A fitted model's guesses for possibly hypothetical materials:

RhV<sub>11</sub>(001) surface (space group Immm) was studied in ML-r2SCAN, where its WF equals 4.57 eV.
Si<sub>22</sub>Ge<sub>2</sub>H<sub>29</sub>N<sub>11</sub> (space group Cm) was studied in ML-r2SCAN+rVV10, where its formation enthalpy equals -0.31 eV atom⁻¹.
Within ML-r2SCAN+rVV10, a-Te<sub>27</sub>Se<sub>73</sub> (remark: a learned potential made the glass) is found to have an E-modulus of 14.3 GPa.
Within ML-BEEF-vdW, on RPBE's structures, Y<sub>4</sub>C<sub>4</sub>Te(010) surface (space group P-1) is found to have an E<sub>ads</sub>(O) from BEEF-vdW of -2.00 eV.